Machine-learning estimates, not calculations

Within ML-predicted HSE06, a complex of substitutional Mg on the Hf sublattice and Te substituting for O in monoclinic HfO2 is found to have a pair binding energy at total charge -2 of 1.14 eV.